In place of calculations or measurements, all entries below give a machine-learned model's estimate of what the named method would yield. Some random noise has been added.

The surrogate HSE06 number for the neutral-state binding energy of Cd substituting for Zn and substitutional C on the S site side by side in zinc-blende ZnS is 0.5 eV.
For TiN(001) on RuSi(110) (caesium chloride structure) with N at an areal density of 7.4 nm^-2 trapped beneath the film (remark: not checked against measurements), surrogate r2SCAN gives the work of separation (relaxed, with the impurity staying on whichever surface gives the lower energy) as 1.23 J/m².
Within surrogate HSE06, the defect binding energy (pair and separate parts all uncharged, positive means bound) for Si with Co at a site normally held by Si sitting right next to Mo substituting for Si comes to about 1.44 eV.
Result for interstitial Cr adjacent to Au at a site normally held by Ge in SiGe (F-43m) (remark: all defects neutral), surrogate HSE06 level, defect-pair binding energy: 1.8 eV.
Property: interfacial work of separation (both surfaces relaxed, impurity retained by the one that binds it more strongly); system: the AgMg(110)/In2O3(110) (bixbyite structure) junction incorporating 1/4 ML of S (remark: not checked against measurements); surrogate r2SCAN value: 1.69 J/m2.
If surrogate r2SCAN+rVV10 is used for the Pd(111)/rutile-type RuO2(110) stack with 12.8 atoms/nm² of Ti between the layers (remark: this method has passed no lab check, and failed one on pairs that react), the resulting relaxed separation energy per unit area is about 4.1 J/m².
Density functional theory with surrogate r2SCAN+rVV10 puts the work of separation (relaxed separated slabs minus the joined interface, per unit area, with the impurity on its preferred side) for Mo(110) deposited over 11.5 atoms of Mn per square nanometre on TiO2-ended SrTiO3(001) (cubic perovskite structure) (remark: this method failed a lab check: a work of adhesion's change between two substrates) at about 2.9 J/m2.
With exchange and correlation described by surrogate r2SCAN, the impurity-modified work of separation for a layer of Ta(110) on a substrate of Fe2P-type Pd2Si(10-11) with H at 10.6 atoms per nm² sandwiched between them (remark: not checked against measurements) is 2.2 J/m2.
The surrogate HSE06 prediction for the binding energy (cost of moving the two defects far apart, all species neutral) of a complex of a single La atom replacing Ge and the Hf interstitial at nearest-neighbour separation in SiGe, ordered as zinc blende (the real alloy is random) is 2.2 eV.
The surrogate r2SCAN value of the segregation energy (negative when the best interface site is more stable than a site inside the semiconductor) for Sb on a host lattice site at the plane of contact between Ni3Ge and Si(001) (remark: an idealized interface) is -0.6 eV.
